{"compound": "amorphous Zr65Sr27Si8 oxide", "method": "ML-r2SCAN with HSE06's shift", "remark": "a learned potential made the glass; this method failed a lab check", "estimated Tauc-plot optical bandgap [eV]": 5.30}
{"compound": "a-Ti15.8Si14Pb5.3O64.9", "method": "ML-r2SCAN with HSE06's shift", "remark": "a learned potential made the glass; this method failed a lab check", "estimated Tauc-plot optical bandgap [eV]": 4.16}
{"compound": "a-Mg42.7Al3.4La2.4O51.5", "method": "ML-r2SCAN with HSE06's shift", "remark": "a learned potential made the glass; this method failed a lab check", "estimated Tauc-plot optical bandgap [eV]": 4.60}
{"compound": "a-Ti24.3Si9O66.7", "method": "ML-r2SCAN with HSE06's shift", "remark": "a learned potential made the glass; this method failed a lab check", "estimated Tauc-plot optical bandgap [eV]": 4.22}
{"compound": "a-In29.4W5.5Ga1.8O63.3", "method": "ML-r2SCAN with HSE06's shift", "remark": "a learned potential made the glass; this method failed a lab check", "estimated Tauc-plot optical bandgap [eV]": 3.03}
{"compound": "amorphous hafnium-tellurium-selenium (10 at.% Hf, 35 at.% Te and 55 at.% Se)", "method": "ML-r2SCAN with HSE06's shift", "remark": "a learned potential made the glass; this method failed a lab check", "estimated Tauc-plot optical bandgap [eV]": 0.91}
{"compound": "a-Al18.9Si14.4Ca11.7O27.5N27.5", "method": "ML-r2SCAN with HSE06's shift", "remark": "a learned potential made the glass; this method failed a lab check", "estimated Tauc-plot optical bandgap [eV]": 4.62}
{"compound": "amorphous Fe66Ca34 oxide", "method": "ML-r2SCAN with HSE06's shift", "remark": "a learned potential made the glass; this method failed a lab check", "estimated Tauc-plot optical bandgap [eV]": 4.10}
{"compound": "amorphous Hf48Sr39Zr13 oxide", "method": "ML-r2SCAN with HSE06's shift", "remark": "a learned potential made the glass; this method failed a lab check", "estimated Tauc-plot optical bandgap [eV]": 5.41}
{"compound": "amorphous germanium-antimony-selenium (22 at.% Ge, 32 at.% Sb and 46 at.% Se)", "method": "ML-r2SCAN with HSE06's shift", "remark": "a learned potential made the glass; this method failed a lab check", "estimated Tauc-plot optical bandgap [eV]": 0.76}
{"compound": "a-Ta12.9Nb11.4Si5O70.7", "method": "ML-r2SCAN with HSE06's shift", "remark": "a learned potential made the glass; this method failed a lab check", "estimated Tauc-plot optical bandgap [eV]": 4.41}
{"compound": "amorphous Zr54Ti25Ta15Si6 oxide", "method": "ML-r2SCAN with HSE06's shift", "remark": "a learned potential made the glass; this method failed a lab check", "estimated Tauc-plot optical bandgap [eV]": 4.42}